Calculated results with some random noise added

approximate HSE06 gives a nearest-neighbor pair of substitutional C on the N sublattice and an As atom occupying a N site in wurtzite GaN a binding energy associated with As_N(0) + C_N(-1) → As_N–C_N(-1) of 0.22 eV.
approximate HSE06 predicts that a complex of a Sn_In substitution and a fluorine interstitial in cubic In2O3 (remark: Sn_In–F_i(+1) is lower with its parts further apart) has a thermodynamic +1/0 level above the valence band of 0.19 eV.
approximate HSE06 predicts that Li on Zn's site next to a vacancy of Ga in InGaZnO4 (space group P2/m) (an ordered alloy) (remark: the host may rearrange around Li_Zn–v_Ga(-1); Li_Zn–v_Ga can rearrange into a lower defect; the host may rearrange around v_Ga(0); v_Ga can rearrange into a lower defect) has a pair binding energy (Li_Zn(-1) + v_Ga(0) → Li_Zn–v_Ga(-1)) of 0.71 eV.
approximate HSE06 gives a single Si atom replacing Sc directly beside a vacant Sc site in bixbyite Sc2O3 a binding energy (positive if they attract) (between neutral defects) of 4.05 eV.
approximate r2SCAN predicts that Ag(i) [+2] in rutile SnO2 (unpaired electrons: 1) has an energy barrier for diffusion (excluding formation) (along [0 0 1]) of 0.53 eV.
approximate HSE06 predicts that the nearest-neighbour pair of the F-on-O substitution and the Al monovacancy in rhombohedral LaAlO3 (space group R-3c) (remark: the host may rearrange around F_O–v_Al(+1)) has a position of the +1/-2 level above the VBM of 0.69 eV.
approximate HSE06 predicts that Sn replacing a C atom beside a B atom occupying a C site in C (space group Fd-3m) has a binding energy (positive if they attract) (between neutral defects) of 1.18 eV.
approximate HSE06 predicts that substitutional Ta on the Hf site immediately neighbouring substitutional Mg on the Hf site in polar orthorhombic HfO2 (remark: the host may rearrange around Mg_Hf(0)) has a binding energy of the neutral pair of 4.06 eV.